Surrogate-model predictions

ML-predicted r2SCAN+rVV10 gives R-3m HgIn(01-12) on I4/mcm Mo5Ge3(110) an interface separation energy of 2.2 J/m2. ML-predicted r2SCAN+rVV10 gives α-Ti3SiC2(0001) on top of cubic PrB6(111) an interface separation energy of 3.8 J/m2. ML-predicted r2SCAN+rVV10 predicts that face-centered cubic Pt(111) on top of cubic Rb2PtCl6(111) (remark: this method failed a lab check: work of separation) has an interface separation energy of 0.7 J/m2. ML-predicted r2SCAN+rVV10 gives cubic BeSe(111)A on top of hexagonal SrCuAs(0001) an interface separation energy of 0.8 J/m2. ML-predicted r2SCAN+rVV10 predicts that La(111) on TiSi(210) (FeB structure) (remark: this method has passed no lab check, and failed one on pairs that react) has a work of interfacial separation per unit area of 2.3 J/m2. ML-predicted r2SCAN+rVV10 predicts that D8m W5Si3(110) on top of monoclinic MgV2O6(10-1) (remark: this method failed a lab check: work of separation) has an interface separation energy of 2.4 J/m2. ML-predicted r2SCAN+rVV10 gives tetragonal ThOS(001) on top of orthorhombic ZnSb(100) an interface separation energy of 0.3 J/m2. ML-predicted r2SCAN+rVV10 predicts that cubic Ar(111) on top of SiO2(100) [I-42d] has an interface separation energy of 0.2 J/m2. ML-predicted r2SCAN+rVV10 gives monoclinic YNbO4(010) on top of trigonal La2O3(0001) an interface separation energy of 1.3 J/m2. ML-predicted r2SCAN+rVV10 gives face-centered cubic Pb(111) on top of tetragonal V8N(110) an interface separation energy of 2.6 J/m2. ML-predicted r2SCAN+rVV10 gives B2 TmTl(111) on top of hexagonal YB2(10-10) an interface separation energy of 3.3 J/m2. ML-predicted r2SCAN+rVV10 gives F-43m CuI(110) on I4/mmm Th2N2Te(103) an interface separation energy of 0.6 J/m2.